Approximate values: calculated results with some random noise added.

For 1L-W0.75Mo0.25Te2/1L-gallium selenide, we find the approximate r2SCAN+rVV10 with HSE06 band edges electron barrier from the lower sheet into the upper to be about -0.4 eV.
If approximate r2SCAN+rVV10 with HSE06 band edges is used for 1L-platinum ditelluride/1L-zirconium nitride iodide, the resulting electron barrier from the lower sheet into the upper is 0.86 eV.
For the electron barrier from the lower sheet into the upper for 1L-WSi2N4/1L-W0.25Mo0.75Te2, the approximate r2SCAN+rVV10 with HSE06 band edges value is about 0.6 eV.
Question: For PdS2 on GaSe, what is the electron barrier from the lower sheet into the upper in approximate r2SCAN+rVV10 with HSE06 band edges? Answer: about -0.20 eV.
Approximate r2SCAN+rVV10 with HSE06 band edges predicts the electron barrier from the lower sheet into the upper for 1L-bismuth selenide/1L-germanium selenide (remark: unreliable, as it has next to no gap) to be about -2.08 eV.
In this work, the electron barrier from the lower sheet into the upper for 1L-tin disulfide/1L-gallium(II) sulfide at the approximate r2SCAN+rVV10 with HSE06 band edges level is -1.22 eV.
